Values estimated by a neural network for materials that may not exist (not simulated directly).

| crystal | space group | theory | predicted E_gap [eV] |
|---|---|---|---|
| ZnF2 (zinc difluoride) | Fm-3m, no. 225 | ML-HSE06 | 6.28 |